Surrogate-model predictions for known or invented materials

We ran ML-r2SCAN+rVV10 on amorphous 44.9Nb₂O₅·42.1Sc₂O₃·13.1HfO₂ (remark: a learned potential made the glass) and found that its elastic modulus (E) is 107 GPa.
We ran ML-r2SCAN with HSE06 band edges on interstitial H in Cd5OS4 (space group I-4m2) (in the growth that favours it most) (remark: further charges may be stable) and found that its defect formation energy E^f for a mid-gap Fermi level is 0.00 eV.